Crystal & Symmetry & Functional & Conduction-band effective mass [m0] \\
\hline
CaIO$_{6}$Rh & P$\bar{3}$1c, No. 163 & ML-r2SCAN meta-GGA & 3 \\
BaCaAc$_{2}$S$_{5}$ (barium calcium actinium sulfide) & R$\bar{3}$, No. 148 & ML-r2SCAN+rVV10 & 0.7 \\
Cl$_{9}$Fe$_{2}$NiSrTl & Pnma, No. 62 & ML-r2SCAN+U & 23 \\
KTlZnF4 & I4mm & ML-r2SCAN meta-GGA & 0.7 \\
B$_{2}$CS$_{2}$Si & C2/c, No. 15 & ML-r2SCAN+rVV10 & 0.5 \\
Cl$_{12}$InLi$_{2}$NaRb$_{2}$Sn$_{2}$ & Fm$\bar{3}$m, No. 225 & ML-r2SCAN+rVV10 & 0.7 \\
KAgUTe$_{3}$ (potassium silver uranium telluride) & C222$_{1}$, No. 20 & ML-r2SCAN+rVV10 & 5 \\
BiAl₂CuO₆ & C2/c & ML-r2SCAN meta-GGA & 5 \\
Y2Cu2O2SeTe & P4mm & ML-r2SCAN meta-GGA & 0.5 \\
B$_{4}$O$_{7}$V & Cmcm, No. 63 & ML-r2SCAN+U & 14 \\
SrMg$_{5}$P$_{4}$ (strontium magnesium phosphide) & P$\bar{3}$m1, No. 164 & ML-r2SCAN+rVV10 & 0.5 \\
Rb$_{2}$FrNpSe$_{4}$ (rubidium francium neptunium selenide) & P2/m, No. 10 & ML-r2SCAN+rVV10 & 5 \\
Hg$_{3}$(AsO$_{4}$)$_{2}$ (mercury(II) arsenate) & C2/m, No. 12 & ML-r2SCAN meta-GGA & 0.3 \\
MgSnAsCl & I212121 & ML-r2SCAN, without spin-orbit coupling, over all directions & 0.4 \\
CsBa$_{2}$AcF$_{8}$ (cesium barium actinium fluoride) & I$\bar{4}$m2, No. 119 & ML-r2SCAN meta-GGA & 0.5 \\
F$_{5}$Mn$_{6}$O$_{7}$ & P1, No. 1 & ML-r2SCAN+U & 3 \\